{"formula": "Rh6SnSb", "sg": "Fm-3m", "case": "Rh migration by the interstitial mechanism, path: the easiest", "xc": "ML-r²SCAN on a learned potential's paths", "migration barrier [eV]": 0.6}